# Neural-network predictions

At the ML-r²SCAN level, ordered Mg0.5Hg0.5SrSe2 (space group I-42m, #121) shows an electronic dielectric permittivity εel (r2SCAN meta-GGA) of 5.89.